a (010)-oriented AgCd2YS4 surface (Pmn21) (from the bulk band edges) was studied in ML-r2SCAN, where its ionization energy equals 6.3 eV. Ca2Sc5O9 (C2/m) was studied in ML-r2SCAN, where its incompressibility equals 163 GPa. Within ML-r2SCAN, In4Ag2Pt2Au15 (Fm-3m) is found to have an E_f of -0.1 eV/atom. Within ML-r2SCAN, La2MgIr3Al4 (P-4m2) is found to have a plasma frequency ωp of 3.9 eV. a-SiAlON (23.4 at.% Si, 13.7 at.% Al, 54.1 at.% O and 8.8 at.% N) was studied in ML-r2SCAN (remark: a learned potential made the glass), where its formation energy E_f equals -2.7 eV/atom. A dilute Pd impurity in platinum (Fm-3m) was studied in ML-r2SCAN, where its E_sol relative to the pure solute element equals -0.2 eV. Interstitial H in PaHfO4 (P2/c) was studied in an ML model of the study of a defect (r²SCAN, against HSE06's band edges) (remark: further charges may be stable), where its ΔHf of the defect at EF = E_VBM + Eg/2 in its most favorable growth limit equals 1.4 eV. Within ML-r2SCAN, CuH7C10N7O (P-1) is found to have an effective mass of electrons of 24 m0.